Values estimated by a neural network.

1. monoclinic SrGaGeN₃ (space group P2₁, monoclinic): ML-r2SCAN Debye temperature of the mean phonon frequency 716 K
2. monoclinic Ca₃Ga(BO₃)₃ (space group P2₁, monoclinic): ML-r2SCAN Debye temperature of the mean phonon frequency 967 K
3. tetragonal C₆H₁₅Cl₃N₃Sc (space group P4mm, tetragonal): ML-r2SCAN+rVV10 Debye temperature of the mean phonon frequency 2153 K
4. cubic Dy₃Mn₃Zn₄Ni₈ (space group F4̄3m, cubic): ML-r2SCAN Debye temperature of the mean phonon frequency 303 K
5. cubic PdZn₅ (space group F4̄3m, cubic): ML-r2SCAN Debye temperature of the mean phonon frequency 259 K
6. Sr3Mg2O5 (space group Immm): ML-r2SCAN+U Debye temperature of the mean phonon frequency 552 K
7. AuNb2H4F16 (space group P-1): ML-r2SCAN+rVV10 Debye temperature of the mean phonon frequency 943 K
8. Ca2Sb3O8 (space group P-1): ML-r2SCAN+U Debye temperature of the mean phonon frequency 637 K
9. triclinic B₂Si₄O₁₁ (space group P1̄, triclinic): ML-r2SCAN+rVV10 Debye temperature of the mean phonon frequency 1172 K
10. tetragonal Ag₄Si₅O₁₂ (space group I4̄, tetragonal): ML-r2SCAN Debye temperature of the mean phonon frequency 858 K
11. monoclinic ordered Ba₀.₄Ca₀.₆F₂ (space group C2/m, monoclinic): ML-r2SCAN+U Debye temperature of the mean phonon frequency 429 K
12. orthorhombic Ag₂ZnSnTe₂S₂ (space group Fmm2, orthorhombic): ML-r2SCAN+rVV10 Debye temperature of the mean phonon frequency 263 K
13. LaGaO3 (space group R-3c): ML-r2SCAN Debye temperature of the mean phonon frequency 600 K
14. triclinic Ga₃Fe₄NiPd₃O₁₄ (space group P1̄, triclinic): ML-r2SCAN+U Debye temperature of the mean phonon frequency 681 K
15. KBaIn5Se9 (space group P4/nmm): ML-r2SCAN Debye temperature of the mean phonon frequency 232 K
16. As2Te2Se (space group R3m): ML-r2SCAN+rVV10 Debye temperature of the mean phonon frequency 207 K
17. rhombohedral Ca₃SnGe₂Te₈ (space group R3̄m, rhombohedral): ML-r2SCAN+rVV10 Debye temperature of the mean phonon frequency 216 K
18. triclinic CoV₂S₆ (space group P1̄, triclinic): ML-r2SCAN+rVV10 Debye temperature of the mean phonon frequency 495 K
19. cubic Ca₇PaFe₁₄Se₂₁S₃ (space group P4̄3n, cubic): ML-r2SCAN+rVV10 Debye temperature of the mean phonon frequency 307 K
20. monoclinic Y₃Cu₂BiSb₂S₁₀ (space group P2₁/c, monoclinic): ML-r2SCAN Debye temperature of the mean phonon frequency 340 K
21. CsYMgSe3 (space group Cmcm): ML-r2SCAN+rVV10 Debye temperature of the mean phonon frequency 266 K
22. hexagonal NbGaGeS₃N (space group P6₃mc, hexagonal): ML-r2SCAN+rVV10 Debye temperature of the mean phonon frequency 512 K
23. tetragonal CrHfN₂ (space group I4₁/amd, tetragonal): ML-r2SCAN Debye temperature of the mean phonon frequency 671 K
24. cubic DyNi₄In (space group F4̄3m, cubic): ML-r2SCAN Debye temperature of the mean phonon frequency 308 K